{"compound": "delafossite ErKSe2(10-14) surface", "method": "ML-r²SCAN", "remark": "4f levels left out", "ionization energy [eV]": 4.92}
{"compound": "CoPtTe4 bilayer", "method": "ML-r2SCAN+rVV10", "remark": "this method failed a lab check", "work of adhesion (W_ad) [J m-2]": 0.720}